Surrogate-model predictions

When Pd migration by the interstitial mechanism in SiO2 in P3221 (α-quartz, charge +2) is calculated with ML-estimated HSE06, the kinetic barrier to long-range diffusion is 0.5 eV.
We ran ML-HSE06 on the K_i-N_i complex in baddeleyite-type HfO2 and found that its binding energy (positive if they attract) (K_i(+1) + N_i(+3) → K_i–N_i(+4)) is -0.22 eV.
We ran ML-predicted HSE06 on Mn on the Zn sublattice immediately neighbouring the V_Ga defect in crystalline InGaZnO4, with Ga and Zn ordered in rows and found that its binding energy for all-neutral constituents is 0.67 eV.
We ran ML-HSE06 on a complex of Au at a Si site and Ga in place of one Si atom in 4H-SiC in P63mc (remark: shallow levels aren't counted) and found that its transition level above valence band (-2/-3) is 2.32 eV.
When substitutional La on the Zn site paired with P occupying one O site at nearest-neighbour distance in wurtzite ZnO in P63mc is calculated with ML-HSE06 (remark: shallow levels aren't counted), the ε(+1/0) above the valence band maximum is 1.12 eV.
When a complex of Hf on the Ge site and Sr in place of one Ge atom in quartz-type GeO2 is calculated with surrogate HSE06 (remark: shallow levels aren't counted), the -1/-2 ionization level above the VBM is 2.97 eV.
When interstitial Ni next to interstitial O in α-Al2O3 is calculated with ML-predicted HSE06, the binding energy of the pair in charge state -1 is 1.67 eV.
We ran ML-estimated r2SCAN on interstitially diffusing Zn in the +1 charge state in C in Fd-3m (diamond-cubic) and found that its diffusion barrier is 1.67 eV.
When Au hopping via vacancies in Nb in Im-3m (bcc, on Nb's site, paired with a vacancy of Nb) is calculated with surrogate r2SCAN, the diffusion barrier is 1.26 eV.
When the S_Ge-Te_Ge complex in diamond-cubic Ge is calculated with estimated HSE06, the binding energy (positive if they attract) (Fermi level at the valence band's top) is 0.72 eV.
When the Ge_W-Be_i complex in 2H-WS2 in P63/mmc is calculated with ML-predicted HSE06, the binding energy at E_F = the conduction band's bottom is 1.3 eV.
We ran ML-estimated HSE06 on a nearest-neighbor pair of a Cr_i interstitial and In replacing a Zr atom in monoclinic ZrO2 in P21/c (remark: shallow levels aren't counted) and found that its +2/+1 thermodynamic level (from VBM) is 2.19 eV.
We ran ML-predicted HSE06 on silver at a gallium site next to scandium replacing a gallium atom in zinc-blende GaAs in F-43m and found that its stabilization energy of the pair in Ag_Ga(-1) + Sc_Ga(0) → Ag_Ga–Sc_Ga(-1) is 0.05 eV.
When a C interstitial paired with a Fe interstitial in Si-I is calculated with ML-estimated HSE06, the binding energy (positive if they attract) (C_i(-1) + Fe_i(0) → C_i–Fe_i(-1)) is 1.47 eV.
When the nearest-neighbour configuration of the N_O substitutional defect and the Cl-on-O substitution in anatase (TiO2) is calculated with ML-predicted HSE06, the binding energy (positive if they attract) (Fermi level at mid-gap) is -0.21 eV.
When a complex of a Si_N substitution and titanium in place of one boron atom in cubic BN is calculated with estimated HSE06 (remark: shallow levels aren't counted), the transition level above valence band (-1/-2) is 5.63 eV.
When Al substituting for Ga and one As atom in place of a host Ga atom side by side in zinc-blende GaSb is calculated with ML-HSE06, the pair binding energy at total charge 0 is 0.1 eV.
We ran ML-predicted HSE06 on the +4 state of Zr(i) in GaN (wurtzite) and found that its migration barrier is 1.74 eV.
When a nearest-neighbor pair of a Mn_i interstitial and a H interstitial in rhombohedral LaAlO3 is calculated with ML-HSE06 (remark: shallow levels aren't counted), the thermodynamic -1/-2 level above the valence band is 5.21 eV.
We ran estimated HSE06 on a complex of a Hf_Al substitution and Mo substituting for Al in wurtzite AlN (remark: shallow levels aren't counted) and found that its ε(0/-1) above the valence band maximum is 4.77 eV.
We ran surrogate HSE06 on a complex of boron on the hafnium site and a Ti_Hf substitution in HfZrO4 in Pc (an ordered alloy) (remark: shallow levels aren't counted) and found that its transition level above valence band (-1/-2) is 3.95 eV.
We ran estimated HSE06 on an O_As substitution paired with a chromium atom at an interstitial site in In0.5Ga0.5As, with In and Ga in alternate (001) planes (the real alloy is mostly random) (remark: shallow levels aren't counted) and found that its (+2/+1) level measured from the valence band maximum is 0.3 eV.
We ran ML-predicted r2SCAN on interstitially diffusing Al [+1] in ZnS in F-43m (zinc-blende) and found that its activation energy for migration is 1.07 eV.
We ran estimated HSE06 on Y in place of one In atom paired with a C_i interstitial in cubic In2O3 and found that its charge-conserving binding energy for Y_In(0) + C_i(+3) → Y_In–C_i(+3) is 0.17 eV.
When the Ca_Sn-F_i complex in rutile SnO2 in P42/mnm is calculated with estimated HSE06, the binding energy (positive if they attract) (between neutral defects) is 1.34 eV.
When one Sb atom in place of a host Mg atom paired with the N_O substitutional defect at nearest-neighbour distance in rock-salt MgO is calculated with ML-estimated HSE06 (remark: shallow levels aren't counted), the ε(0/-1) above the valence band maximum is 6.09 eV.
When substitutional S on the Zr sublattice diffusing with a Zr vacancy in rock-salt ZrN is calculated with surrogate r2SCAN, the migration barrier is 3.25 eV.
We ran ML-HSE06 on the B_Si-S_Si complex in SiGe, ordered as zinc blende (the real alloy is random) and found that its energy gain upon B_Si(-1) + S_Si(+2) → B_Si–S_Si(+1) is 0.55 eV.
When Be_B–V_B pair, q = -4 in BAs in F-43m (zinc-blende) is calculated with estimated r2SCAN, the activation energy for migration is 3.38 eV.
When the +3 state of Pd on interstitial sites in Cu2O in Pn-3m (cuprite) is calculated with ML-r2SCAN, the migration barrier is 0.79 eV.
When a Cd atom occupying a Sc site next to a vacancy on the O site in cubic Sc2O3 in Ia-3 is calculated with ML-HSE06 (remark: shallow levels aren't counted), the ε(+1/0) above the valence band maximum is 3.78 eV.
We ran surrogate HSE06 on C occupying one Ga site in the first coordination shell of the Ni_i defect in β-Ga2O3 and found that its charge-conserving binding energy for C_Ga(+1) + Ni_i(0) → C_Ga–Ni_i(+1) is 1.28 eV.